Estimated by a model fitted to DFT

## polar orthorhombic hafnium dioxide [#29], Te_O–Si_Hf center
estimated HSE06 results
binding energy (Si_Hf^{0} + Te_O^{2+} → (Si_Hf–Te_O)^{2+}, positive if bound): 2.35 eV